Estimates, from a fitted model

# ML-estimated elastic constant c33 [GPa]; ML-estimated Young's modulus E [GPa]; ML-estimated enthalpy of formation [eV/atom]
Sr2Ca 18.7, 16, -0.03
YEuGe4N7 261, 210, -0.71
La1.88Sr0.12CuO4 256, 180, -2.94
Zn2As 103, 68, -0.17
Ba4P2O 84, 56, -1.63
Mg0.02InFe0.98O3 275, 200, -1.82
Be2GeSe4 94, 79, -0.68
MgBrF 48.9, 59, -2.82
TbB2CPt2 388, 230, -0.64
W3Tc2O10 385, 220, -1.91
tetragonal CeSb2Ru2 (I4/mmm, No. 139) 133, 130, -0.66
In0.96Ti0.04N 232, 150, -0.14
MoTb4LiKO10 195, 140, -3.15
hexagonal Mn2.6Sn1.4 (P6_3/mmc, No. 194) 144, 100, -0.09
Cs0.9Rb0.1O1.87 42.8, 17, -1.01
TaCsF6 28.2, 17, -3.43
Sc3Si4Ni2 230, 200, -0.86
Ni6BOs4W2C2 492, 320, -0.08
HoPS4 89, 53, -1.21
Bi2Ga 68, 37, -0.08
ZnTeCO6 128, 110, -1.40
Al2Nb 259, 230, -0.40
RuSc3I12 29.7, 20, -1.10
C3Cl8 21.6, 11, -0.19